These calculated values have been blurred a little, so none is exact

rutile O$_{2}$Sn in #136, $\mathrm{N_{O}}$–$\mathrm{Ga_{Sn}}$ pair by approximate HSE (remark: Ga_Sn–N_O(+3) has rearranged away from the named sites) => binding energy (positive if they attract) (Fermi level at mid-gap) 1.33 eV
GaInO$_{4}$Zn in #10, diffusion of interstitial Cr, ordered crystalline, triply positive, unpaired electrons: 3 by approximate r²SCAN (remark: r2SCAN's barrier changed by +0.41 eV from the smaller supercell to the larger, so it may not be converged in the cell's size) => migration barrier (along [0 1 0]) 0.79 eV
monoclinic HfO$_{2}$ in #14, $\mathrm{In_{Hf}}$–$\mathrm{Ba_{Hf}}$ pair by approximate HSE (remark: the host may rearrange around Ba_Hf–In_Hf(-1)) => transition level above valence band (-1/-3) 2.03 eV
AsGa, $\mathrm{V_{As}}$–$\mathrm{Te_{As}}$ pair by approximate HSE (remark: Te_As–v_As can rearrange into a lower defect; v_As can rearrange into a lower defect) => binding energy (positive if they attract) (Te_As(+1) + v_As(+1) → Te_As–v_As(+2)) 0.18 eV
ordered Hf$_{0.5}$Zr$_{0.5}$O$_{2}$ in #7, $\mathrm{F_{O}}$–$\mathrm{C_{O}}$ pair, atomically ordered alloy by approximate HSE => transition level above valence band (-1/-2) 5.78 eV
β-N$_{4}$Si$_{3}$, $\mathrm{P_{Si}}$–$\mathrm{Hf_{Si}}$ pair by approximate HSE (remark: some electrons of Hf_Si–P_Si(-5) may be the host's own; Hf_Si–P_Si(-5) may not be converged) => transition level below conduction band (-3/-5) 0.7 eV
GaP, diffusion of interstitial As, singly negative by approximate r²SCAN => migration barrier (in all three dimensions) 1.38 eV
zircon-type O$_{4}$SiZr, $\mathrm{V_{O}}$–$\mathrm{V_{O}}$ pair by approximate HSE => binding energy (positive if they attract) (v_O(+2) + v_O(+2) → v_O–v_O(+4)) 1.23 eV
GaN, $\mathrm{Li_{Ga}}$–$\mathrm{Li_{Ga}}$ pair by approximate HSE (remark: the host may rearrange around Li_Ga–Li_Ga(0); the host may rearrange around Li_Ga–Li_Ga(-1)) => transition level above valence band (0/-1) 1.25 eV
4H-CSi, $\mathrm{H_{i}}$–$\mathrm{H_{i}}$ pair by approximate HSE => binding energy (positive if they attract) (Fermi level at the valence band's top) -0.28 eV
alpha-Al$_{2}$O$_{3}$, $\mathrm{Ge_{Al}}$–$\mathrm{Ca_{Al}}$ pair by approximate HSE => transition level above valence band (0/-2) 6.1 eV
baddeleyite (O$_{2}$Zr), $\mathrm{Ti_{Zr}}$–$\mathrm{N_{O}}$ pair by approximate HSE (remark: N_O–Ti_Zr(+7) may not be converged; N_O–Ti_Zr(+5) may not be converged) => transition level above valence band (+7/+5) 0.11 eV
c-In$_{2}$O$_{3}$, $\mathrm{Mo_{In}}$ by approximate HSE => transition level above valence band (+2/+1) 2.34 eV
OZn, $\mathrm{Si_{Zn}}$–$\mathrm{Cl_{O}}$ pair by approximate HSE => binding energy (positive if they attract) (between neutral defects) -1.31 eV
SeZn, diffusion of interstitial Mo, triply positive, unpaired electrons: 3 by approximate r²SCAN => migration barrier (in all three dimensions) 1.25 eV
anatase (O$_{2}$Ti), $\mathrm{V_{O}}$–$\mathrm{F_{O}}$ pair by approximate HSE => binding energy (positive if they attract) (between neutral defects) -0.11 eV
Si, $\mathrm{O_{i}}$–$\mathrm{C_{i}}$ pair by approximate HSE => binding energy (positive if they attract) (C_i(+1) + O_i(0) → C_i–O_i(+1)) 1.76 eV
AlAs, $\mathrm{Si_{Al}}$–$\mathrm{O_{As}}$ pair by approximate HSE => binding energy (positive if they attract) (O_As(+1) + Si_Al(+1) → O_As–Si_Al(+2)) -0.88 eV
C-type O$_{3}$Y$_{2}$, $\mathrm{Hf_{Y}}$–$\mathrm{Ge_{Y}}$ pair by approximate HSE => binding energy (positive if they attract) (between neutral defects) 2.34 eV
cubic diamond (C), $\mathrm{V_{C}}$–$\mathrm{B_{C}}$ pair by approximate HSE => binding energy (positive if they attract) (B_C(-1) + v_C(-1) → B_C–v_C(-2)) -0.56 eV
rhombohedral AlLaO$_{3}$, $\mathrm{Sr_{La}}$–$\mathrm{Mg_{Al}}$ pair by approximate HSE => transition level above valence band (0/-2) 0.58 eV
tetragonal OSn, $\mathrm{N_{O}}$–$\mathrm{F_{O}}$ pair by approximate HSE => binding energy (positive if they attract) (F_O(+1) + N_O(-1) → F_O–N_O(0)) 0.63 eV
alpha-quartz O$_{2}$Si in #154, $\mathrm{Na_{i}}$–$\mathrm{Ga_{Si}}$ pair by approximate HSE => binding energy (positive if they attract) (Ga_Si(0) + Na_i(+1) → Ga_Si–Na_i(+1)) 0.14 eV
monoclinic Ga$_{2}$O$_{3}$, $\mathrm{V_{Ga}}$–$\mathrm{Hf_{Ga}}$ pair by approximate HSE (remark: Hf_Ga–v_Ga can rearrange into a lower defect; v_Ga can rearrange into a lower defect) => binding energy (positive if they attract) (Fermi level at the conduction band's bottom) 1.6 eV